face-centered cubic Ag(111)/orthorhombic CaB2O4(001) interface; ML-r2SCAN+rVV10 (remark: this method failed a lab check); work of separation (WoS): 0.49 J/m2
orthorhombic KNbO3(010)/cubic LiBr(110) interface; ML-r2SCAN+rVV10 (remark: this method failed a lab check); work of separation (WoS): 0.94 J/m2
α-BiTaO4(010)/hexagonal ZnO(10-10) interface; ML-r2SCAN+rVV10 (remark: this method failed a lab check); work of separation (WoS): 1.19 J/m2
Fm-3m PrH2(111) on Fm-3m Ac(100); ML-r2SCAN+rVV10 (remark: this method failed a lab check); work of separation (WoS): 1.00 J/m2
Fm-3m TiN(100) on F-43m ZnSe(100), fit 2; ML-r2SCAN+rVV10 (remark: this method failed a lab check); work of separation (WoS): 0.87 J/m2
cubic AgCl(100)/kesterite Cu2ZnSnS4(001) interface; ML-r2SCAN+rVV10 (remark: this method failed a lab check); work of separation (WoS): 0.91 J/m2
P42/mnm TaO2(100) on P63/mmc TaS2(0001); ML-r2SCAN+rVV10 (remark: this method failed a lab check); work of separation (WoS): 0.79 J/m2
cubic BeSe(110)/tetragonal BaCu2O2(001) interface; ML-r2SCAN+rVV10 (remark: this method failed a lab check); work of separation (WoS): 0.52 J/m2
trigonal BeF2(10-11)/hexagonal La(0001) interface, lattice match 2; ML-r2SCAN+rVV10 (remark: this method failed a lab check); work of separation (WoS): 1.36 J/m2
cubic ZnSe(110)/cubic GaSb(110) interface; ML-r2SCAN+rVV10 (remark: this method failed a lab check); work of separation (WoS): 0.57 J/m2
rhombohedral RbErO2(10-14)/cubic InP(111)B interface; ML-r2SCAN+rVV10 (remark: this method failed a lab check); work of separation (WoS): 0.95 J/m2
orthorhombic CuSbS2(001)/trigonal CaMg2Sb2(0001) interface; ML-r2SCAN+rVV10 (remark: this method failed a lab check); work of separation (WoS): 0.65 J/m2
bcc Cr(110)/orthorhombic BaTiO3(010) interface; ML-r2SCAN+rVV10 (remark: this method failed a lab check); work of separation (WoS): 2.01 J/m2
P-6m2 NbN(10-11) on Cmcm ZrTe5(010); ML-r2SCAN+rVV10 (remark: this method failed a lab check); work of separation (WoS): 1.96 J/m2
cubic Fe(110)/cubic ZnGa2O4(100) interface; ML-r2SCAN+rVV10 (remark: this method failed a lab check); work of separation (WoS): 2.52 J/m2
F-43m InSb(110) on P63mc CdS(10-10); ML-r2SCAN+rVV10 (remark: this method failed a lab check); work of separation (WoS): 0.48 J/m2
rhombohedral RbYS2(10-14)/tetragonal PbTiO3(100) interface; ML-r2SCAN+rVV10 (remark: this method failed a lab check); work of separation (WoS): 1.33 J/m2
antifluorite K2S(110)/tetragonal ZnSnAs2(101) interface; ML-r2SCAN+rVV10 (remark: this method failed a lab check); work of separation (WoS): 0.68 J/m2
α-Al(100)/hexagonal WN(0001) interface; ML-r2SCAN+rVV10 (remark: this method failed a lab check); work of separation (WoS): 5.37 J/m2
α-GaGeTe(0001)/cubic CaO(100) interface; ML-r2SCAN+rVV10 (remark: this method failed a lab check); work of separation (WoS): 0.32 J/m2
TiSi2-type RuAl2(001)/tetragonal CuInSe2(110) interface; ML-r2SCAN+rVV10 (remark: this method failed a lab check); work of separation (WoS): 1.48 J/m2
Fm-3m ZrN(100) on Cmc21 Bi2SiO5(110); ML-r2SCAN+rVV10 (remark: this method failed a lab check); work of separation (WoS): 1.74 J/m2
Fm-3m Li2S(110) on Pnma LaYO3(100); ML-r2SCAN+rVV10 (remark: this method failed a lab check); work of separation (WoS): 1.34 J/m2
tetragonal TiAl3(001)/tetragonal NbPd3(001) interface; ML-r2SCAN+rVV10 (remark: this method failed a lab check); work of separation (WoS): 4.73 J/m2